At the ML-r²SCAN level, fluorine in hexagonal close-packed cobalt at 650 K shows a grain boundary segregation free energy of -1.13 eV.
At the ML-r²SCAN level, magnesium in ruthenium at 600 K shows a grain boundary segregation free energy of -0.58 eV.
According to ML-r²SCAN, indium in nickel at 750 K has a grain boundary segregation free energy of -0.73 eV.
At the ML-r²SCAN level, iodine in iridium at 450 K shows a grain boundary segregation free energy of -1.83 eV.
According to ML-r²SCAN, barium in silver at 850 K has a grain boundary segregation free energy of -1.30 eV.
At the ML-r²SCAN level, nitrogen in palladium at 550 K shows a grain boundary segregation free energy of -0.38 eV.
According to ML-r²SCAN, carbon in hexagonal close-packed cobalt at 600 K has a grain boundary segregation free energy of -0.56 eV.
According to ML-r²SCAN, S in Ti at 850 K has a grain boundary segregation free energy of -0.47 eV.
At the ML-r²SCAN level, Y in Al at 850 K shows a grain boundary segregation free energy of -0.90 eV.
At the ML-r²SCAN level, zirconium in nickel at 750 K shows a grain boundary segregation free energy of -1.12 eV.
According to ML-r²SCAN, F in Pd at 650 K has a grain boundary segregation free energy of -0.69 eV.
According to ML-r²SCAN, Ga in Ti at 600 K has a grain boundary segregation free energy of -0.25 eV.
At the ML-r²SCAN level, zirconium in platinum at 450 K shows a grain boundary segregation free energy of -0.23 eV.
According to ML-r²SCAN, hydrogen in palladium at 750 K has a grain boundary segregation free energy of -0.11 eV.
At the ML-r²SCAN level, bismuth in nickel at 500 K shows a grain boundary segregation free energy of -1.16 eV.
At the ML-r²SCAN level, rhodium in molybdenum at 450 K shows a grain boundary segregation free energy of -1.28 eV.
According to ML-r²SCAN, technetium in aluminum at 400 K has a grain boundary segregation free energy of -0.29 eV.
At the ML-r²SCAN level, Sc in Co at 700 K shows a grain boundary segregation free energy of -0.78 eV.
According to ML-r²SCAN, hydrogen in molybdenum at 650 K has a grain boundary segregation free energy of -0.84 eV.
At the ML-r²SCAN level, zirconium in aluminum at 700 K shows a grain boundary segregation free energy of -0.43 eV.
At the ML-r²SCAN level, copper in gold at 650 K shows a grain boundary segregation free energy of -0.15 eV.
According to ML-r²SCAN, rhodium in tantalum at 900 K has a grain boundary segregation free energy of -0.59 eV.
At the ML-r²SCAN level, sodium in aluminum at 450 K shows a grain boundary segregation free energy of -0.84 eV.
According to ML-r²SCAN, titanium in ruthenium at 500 K has a grain boundary segregation free energy of -0.28 eV.
At the ML-r²SCAN level, titanium in molybdenum at 700 K shows a grain boundary segregation free energy of -0.10 eV.
According to ML-r²SCAN, Ba in Ag at 600 K has a grain boundary segregation free energy of -1.36 eV.
At the ML-r²SCAN level, As in Ir at 450 K shows a grain boundary segregation free energy of -1.16 eV.
At the ML-r²SCAN level, barium in cobalt at 800 K shows a grain boundary segregation free energy of -2.19 eV.
At the ML-r²SCAN level, niobium in ruthenium at 400 K shows a grain boundary segregation free energy of -0.33 eV.
According to ML-r²SCAN, hafnium in nickel at 550 K has a grain boundary segregation free energy of -0.90 eV.
At the ML-r²SCAN level, Cr in Ag at 450 K shows a grain boundary segregation free energy of -0.04 eV.
At the ML-r²SCAN level, oxygen in tungsten at 550 K shows a grain boundary segregation free energy of -3.16 eV.